ML estimates (not simulated directly)

According to ML-HSE, the (100) face of CsFO₃Se [P2₁/c, no. 14] (from the bulk band edges) has a conduction band minimum below the vacuum level of 2.17 eV. At the ML-HSE level, the (101) face of Al₆BO₁₂Zr₂ [I4₁/a, no. 88] (from the bulk band edges) shows a conduction band minimum below the vacuum level of 2.90 eV. At the ML-HSE level, the (201̄) face of B₃Cd₅FO₉ [Cm, no. 8] (from the bulk band edges) shows a conduction band minimum below the vacuum level of 4.14 eV. According to ML-r²SCAN, the (0001) face of Be₂MgO₈V₂ [P3̄, no. 147] (from the bulk band edges) has a conduction band minimum below the vacuum level of 3.98 eV.